Surrogate-model predictions

When interstitial platinum diffusion in ordered In0.5Ga0.5As (space group P-4m2) (ordered zinc-blende, charge state +1) is calculated with ML-estimated HSE06, the migration barrier is 0.52 eV.
When a hydrogen–copper defect pair (H_i–Cu_i) in gallium mononitride is calculated with ML-estimated HSE06 (remark: shallow levels aren't counted), the transition level above valence band (+2/0) is 2.14 eV.
We ran ML-estimated HSE06 on Cu on Si's site next to interstitial Na in alpha-quartz SiO2 (space group P3221) (remark: shallow levels aren't counted) and found that its transition level above valence band (-1/-2) is 4.5 eV.
We ran surrogate HSE06 on a chromium–carbon defect pair (Cr_i–C_O) in red copper oxide (space group Pn-3m) and found that its binding energy (positive if they attract) (Fermi level at the valence band's top) is 1.31 eV.
We ran estimated HSE06 on a germanium–cadmium defect pair (Ge_Zr–Cd_Zr) in baddeleyite (zirconium(IV) oxide) and found that its binding energy (positive if they attract) (Cd_Zr(-2) + Ge_Zr(-2) → Cd_Zr–Ge_Zr(-4)) is -0.38 eV.
When a copper–hafnium defect pair (Cu_i–Hf_Al) in alpha-aluminum(III) oxide is calculated with ML-estimated HSE06 (remark: shallow levels aren't counted), the transition level above valence band (+4/+3) is 0.37 eV.
When an iron–lutetium defect pair (Fe_i–Lu_Zn) in cubic zinc monosulfide is calculated with estimated HSE06 (remark: shallow levels aren't counted), the transition level above valence band (+3/+2) is 0.35 eV.
We ran estimated r2SCAN on migration of the K_Cd–Va_Cd pair in cadmium(II) telluride (charge state -3) and found that its migration barrier is 1.61 eV.